Estimates from a network trained on simulations for materials that may not exist:

C15H10F3LaO2 [P2_1]
functional: ML-r²SCAN with spin–orbit coupling
SOC-corrected r2SCAN band gap: 3.11 eV

O6 P1 Sc1 Ti1 [P4_2nm]
functional: ML-r²SCAN with spin–orbit coupling
SOC-corrected r2SCAN band gap: 2.22 eV

As2 Ca1 In2 O12 Sr3 [C2/c]
functional: ML-r²SCAN with spin–orbit coupling
SOC-corrected r2SCAN band gap: 2.12 eV

F1 H11 Li16 O4 [P-1]
functional: ML-r²SCAN with spin–orbit coupling
SOC-corrected r2SCAN band gap: 4.56 eV